Surrogate-model predictions for possibly hypothetical materials

1. CuAsOSe in P21, no. 4: ML-r2SCAN+U (remark: without LO-TO splitting) highest optical phonon frequency at Γ 649 cm-1
2. SbO2F in Fmm2, no. 42: ML-r2SCAN+rVV10 shear modulus of elasticity 67 GPa